Properties predicted by machine learning for materials that may not exist (not simulated directly)

| crystal | symmetry | system | method | result |
|---|---|---|---|---|
| AcScTa | Pnma, no. 62 | (1 1 0) facet | ML-DFT-r2SCAN | electron work function 2.9 eV |
| La2Ge5 | Cmmm, no. 65 | (2 0 1) facet | ML-DFT-r2SCAN | γ_surf 0.7 J m⁻² |